Machine-learning estimates, not calculations

F-43m titanium cobalt antimonide (110)/P2/c magnesium tungstate (110) / ML-estimated r2SCAN+rVV10 / interfacial work of separation: 0.98 J m-2
Fm-3m actinium (111)/P-31m InSiTe3 (0001) / ML-estimated r2SCAN+rVV10 (remark: this method failed a lab check: work of separation) / interfacial work of separation: 1.6 J m-2